compound & functional & n-type Schottky barrier height [eV] \\
\hline
fluorite-structured CdF2 (111)–Pd (111) interface & ML-r²SCAN+rVV10 with HSE06 band edges & 1.1 \\